Properties predicted by machine learning for known or invented materials (not simulated directly):

Task: estimate the ML-r²SCAN result for Rb4Si3As4 in Immm.
Answer: elastic constant (C12) 13 GPa

Task: estimate the ML-r²SCAN result for ScMg2Zn6 in P6/mmm.
Answer: elastic constant (C12) 54 GPa